Surrogate-model predictions

Task: estimate the ML-predicted HSE06 hybrid DFT result for the Al-B pair (Al_As–B_Al) in AlAs (aluminium arsenide).
Answer: binding energy (Al_As⁻ + B_Al⁰ -> (Al_As–B_Al)⁻, energy cost of separating the pair) 0.62 eV

Task: estimate the ML-estimated HSE06 hybrid DFT result for the B-P pair (B_In–P_O) in bixbyite indium sesquioxide (Ia3̄, No. 206).
Answer: binding energy (Fermi level in the middle of the gap, energy cost of separating the pair) 2.31 eV

Q: What does ML-HSE06 hybrid DFT give for Mn on Mg's site next to Sb on Mg's site in MgO (Fm-3m) (remark: shallow levels aren't counted)?
A: The trap level Et − Ev (0/-) is 5.54 eV.

Q: What does ML-estimated HSE06 hybrid DFT give for the Ga-Mn pair (Ga_Al–Mn_Al) in AlN (aluminium nitride)?
A: The binding energy (Fermi level at the valence band maximum, energy cost of separating the pair) is -0.01 eV.

Q: What does surrogate r2SCAN meta-GGA give for Mnᵢ diffusion in bixbyite scandium(III) oxide (Ia3̄, No. 206) (triply positive)?
A: The migration barrier is 1.26 eV.

Q: What does surrogate HSE06 hybrid DFT give for the Ca-P pair (Ca_Zn–P_O) in monoclinic InGaZnO₄ (indium gallium zinc oxide) (P2/m, No. 10) (an ordered alloy) (remark: shallow levels aren't counted)?
A: The trap level Et − Ev (0/-) is 2.25 eV.

Q: What does ML-predicted HSE06 hybrid DFT give for the Al-Cu pair (Al_Si–Cuᵢ) in 4H-carborundum (P6₃mc, No. 186)?
A: The binding energy (neutral pair from neutral constituents, energy cost of separating the pair) is 3.41 eV.

Task: estimate the estimated HSE06 hybrid DFT result for Feᵢ diffusion in ordered ferroelectric Hf₀.₅Zr₀.₅O₂ (Pc, No. 7) (triply positive).
Answer: migration barrier 2.52 eV

Task: estimate the ML-HSE06 hybrid DFT result for Hf on Cd's site next to interstitial Mn in zinc-blende CdTe (F-43m).
Answer: binding energy (neutral pair from neutral constituents, energy cost of separating the pair) 0.37 eV

Task: estimate the estimated HSE06 hybrid DFT result for Zn-site K neighboring Zn-site Ge in wurtzite zinc oxide (P6_3mc, hexagonal).
Answer: binding energy (Fermi level at the conduction band minimum, energy cost of separating the pair) 0.92 eV

Task: estimate the ML-predicted HSE06 hybrid DFT result for the Cl-Ni pair (Clᵢ–Niᵢ) in Si (elemental silicon) (remark: shallow levels aren't counted).
Answer: trap level Et − Ev (+/0) 1.02 eV

Task: estimate the ML-predicted HSE06 hybrid DFT result for the Li-N pair (Li_Si–N_O) in low quartz (silicon dioxide).
Answer: binding energy (Li_Si²⁻ + N_O⁻ -> (Li_Si–N_O)³⁻, energy cost of separating the pair) -0.63 eV

Q: What does ML-estimated HSE06 hybrid DFT give for the Cl-Cr pair (Cl_O–Crᵢ) in anatase (titania)?
A: The binding energy (Cl_O⁺ + Crᵢ⁶⁺ -> (Cl_O–Crᵢ)⁷⁺, energy cost of separating the pair) is -0.68 eV.

Task: estimate the estimated HSE06 hybrid DFT result for the C-P pair (C_Al–P_Al) in alpha-aluminium oxide (R3̄c, No. 167) (remark: shallow levels aren't counted).
Answer: trap level Et − Ev (5-/7-) 7.77 eV

Q: What does ML-estimated r2SCAN meta-GGA give for Asᵢ diffusion in rhombohedral lanthanum aluminum oxide (R3̄c, No. 167) (singly positive)?
A: The migration barrier is 1.36 eV.

Task: estimate the surrogate HSE06 hybrid DFT result for the Na-Sn pair (Na_Hf–Sn_Hf) in baddeleyite-type hafnium dioxide (remark: shallow levels aren't counted).
Answer: trap level Et − Ev (+/0) 0.59 eV

Q: What does ML-estimated r2SCAN meta-GGA give for vacancy-assisted diffusion of substitutional Na on Ta sites in WC-type tantalum mononitride (P6̄m2, No. 187)?
A: The migration barrier is 3.52 eV.

Task: estimate the ML-estimated HSE06 hybrid DFT result for the Mg-N pair (Mg_Ce–N_O) in ceria (cerium(IV) oxide).
Answer: binding energy (neutral pair from neutral constituents, energy cost of separating the pair) 2.61 eV

Task: estimate the ML-HSE06 hybrid DFT result for the As-P pair (As_O–P_O) in β-gallia (C2/m, No. 12) (remark: shallow levels aren't counted).
Answer: trap level Et − Ev (0/2-) 3.54 eV

Q: What does ML-estimated HSE06 hybrid DFT give for In on B's site next to interstitial Cl in BN (F-43m)?
A: The binding energy (neutral pair from neutral constituents, energy cost of separating the pair) is 0.58 eV.

Q: What does ML-estimated HSE06 hybrid DFT give for the Si-O pair (Si_In–Oᵢ) in InP (indium(III) phosphide)?
A: The binding energy (neutral pair from neutral constituents, energy cost of separating the pair) is 0.45 eV.

Task: estimate the estimated HSE06 hybrid DFT result for Au on a lattice site paired with vanadium on a lattice site in Ge (germanium).
Answer: binding energy (Au_Ge⁻ + vanadium_Ge⁻ -> (Au_Ge–vanadium_Ge)²⁻, energy cost of separating the pair) 0.78 eV

Task: estimate the estimated HSE06 hybrid DFT result for Feᵢ diffusion in ZnSe (zinc(II) selenide) (doubly positive).
Answer: migration barrier 0.7 eV

Q: What does estimated HSE06 hybrid DFT give for the As-vacancy pair (As_Zr–V_Zr) in m-zirconium oxide?
A: The binding energy (As_Zr⁺ + V_Zr⁴⁻ -> (As_Zr–V_Zr)³⁻, energy cost of separating the pair) is 1.59 eV.